Properties predicted by machine learning for materials that may not exist

YCoB$_{4}$ (No. 55) by ML-r2SCAN, quasi-harmonic to first order => mean linear thermal expansion coefficient at 300 K from r2SCAN 6.8 ppm/K
Ag(111) on Li3PO4(010) (lithiophosphate structure) by ML-r2SCAN+rVV10 (remark: this method failed a lab check) => work of separation (WoS) 0.50 J/m²
V$_{3}$Sn/Ge (100) interface by ML-r2SCAN with HSE06 band edges (remark: this method failed a lab check) => n-type SBH 0.58 eV
double perovskite Cs$_{2}$NaErCl$_{6}$, gold on the sodium site, at the chemical potential limit most favorable to the defect by ML-r2SCAN+rVV10 with HSE06 band edges (remark: further charges may be stable) => formation energy (E$_{F}$ = E$_{g}$/2) 0.80 eV